Mn2AlBi2RuO12 (space group P1) / ML-r²SCAN+U / K0 152 GPa
non-crystalline SiMgON (33.2 at.% Si, 10.5 at.% Mg, 15.2 at.% O and 41.1 at.% N) / ML-r²SCAN+rVV10 (remark: a learned potential made the glass) / elastic modulus (E) 191 GPa
orthorhombic diruthenium phosphide (space group Pnma), (101)-oriented surface / ML-DFT-r2SCAN / work function Φ 4.81 eV
TaNi₂Ga/ZnO(101̄0) Schottky junction / ML-r²SCAN with HSE06 band edges (remark: this method failed a lab check) / electron injection barrier -0.16 eV
tetragonal AlIn₂Sb₃ (space group P4₂/mnm) / ML-DFT-HSE06 / ε∞ 11.5
AuAl₂/SiGe(110) Schottky junction / ML-r²SCAN with HSE06 band edges (remark: this method failed a lab check) / electron injection barrier 0.83 eV
R3̄m LaCuO₂(011̄2)/P6₃/mmc MoSe₂(0001) heterostructure / ML-r²SCAN+rVV10 with HSE06 band edges / ΔEv (film relative to the substrate) -0.27 eV
triclinic V₄SrO₁₀ (space group P1̄) / ML-r²SCAN+U and HSE06 / ε∞ 4.43
tetragonal SnTiO₄ (space group I4₁md), Cu atom occupying a Sn lattice site, at the allowed chemical potentials that minimize its formation energy / ML-r²SCAN with HSE06 band edges (remark: further charges may be stable) / midgap formation energy 1.12 eV
In₀.₅₆₂₅Al₀.₁₈₇₅Ga₀.₂₅As₀.₈₁₂₅P₀.₁₈₇₅/InₓAl₁₋ₓAs (x = 0.625) on InP(001) / ML-HSE06+SOC (remark: this method failed a lab check) / ΔEc (second layer relative to the first layer) 0.11 eV
Sc₅Si₃/AlP(110) Schottky junction / ML-r²SCAN with HSE06 band edges (remark: this method failed a lab check) / electron injection barrier 0.42 eV
Pm-3m CuAu3(110) on P-3m1 Ba5Ta4O15(0001), fit 2 / ML-r²SCAN+rVV10 with HSE06 band edges (remark: this method failed a lab check) / electron injection barrier 0.71 eV